Estimated by a model fitted to DFT

Formula & Space group & System & Method & Remark & Result \\
\hline
beta-Si3N4 & - & single N vacancy paired with Ba at a site normally held by Si at nearest-neighbour distance & ML-estimated HSE06 & - & complex binding energy, Ba_Si(0) + v_N(+3) → Ba_Si–v_N(+3) 4.15 eV \\
rutile GeO2 & - & Se in place of one O atom next to Y on the Ge site & ML-estimated HSE06 & - & energy lowering upon pairing, Se_O(0) + Y_Ge(-1) → Se_O–Y_Ge(-1) -0.01 eV \\
crystalline InGaZnO4, with Ga and Zn ordered in rows & - & first-neighbour pair formed by B occupying one Ga site and a single Mn atom replacing Ga & surrogate HSE06 & shallow levels aren't counted & ε(+1/0) above the valence band maximum 1.2 eV \\
α-quartz SiO2 & - & extra Cr atom between lattice sites and the C-on-Si substitution side by side & estimated HSE06 & - & binding energy (positive if they attract) (C_Si(0) + Cr_i(+1) → C_Si–Cr_i(+1)) 1.08 eV \\
polar orthorhombic HfO2 & - & single Cd atom replacing Hf paired with Ti on the Hf sublattice at nearest-neighbour distance & surrogate HSE06 & shallow levels aren't counted & transition level for -1/-2 relative to the VBM 1.22 eV \\
α-GaN & - & C_N-Ca_Ga pair & ML-estimated HSE06 & shallow levels aren't counted & location of ε(+4/+2) above the valence band edge 0.62 eV \\
hexagonal La2O3 & P-3m1, #164 & vanadium at an interstitial site complexed with the La vacancy & ML-predicted HSE06 & shallow levels aren't counted & ε(0/−) − E_v 3.62 eV \\
Hf0.5Zr0.5O2 in hafnia's polar orthorhombic form, with Hf and Zr in alternate (001) planes & - & Te_O-Ti_Hf complex & surrogate HSE06 & shallow levels aren't counted & transition level above valence band (-1/-2) 4.96 eV \\
α-Al2O3 & - & first-neighbour pair formed by a single Te atom replacing O and an interstitial Na atom & ML-predicted HSE06 & - & binding energy (positive if they attract) (Fermi level at mid-gap) 0.35 eV \\
SnO & P4/nmm & interstitial Mn diffusion, tetragonal, charge 0 & ML-r2SCAN & - & migration barrier 0.7 eV \\
silicon & - & vacancy-mediated Sb_Si (V_Si partner) in the 0 charge state & surrogate r2SCAN & - & long-range migration barrier 1.29 eV \\
hafnon, HfSiO4 & - & Al on Hf's site next to Si on Hf's site & estimated HSE06 & shallow levels aren't counted & transition level above valence band (-2/-3) 5.68 eV \\